* strontium zinc aluminum germanide (SrZn2AlGe) (#107), (103) face: ML-r²SCAN surface energy σ 0.89 J/m^2
* calcium cadmium selenide (Ca3CdSe4) (#164): ML-r²SCAN+rVV10 bulk modulus B0 55 GPa
* lithium palladium indium boride (LiPd6In2B) (#225): ML-r²SCAN predicted electronic band gap 0.00 eV
* Nb8Ni2PdSn4 intermetallic (#121): ML-r²SCAN predicted electronic band gap 0.00 eV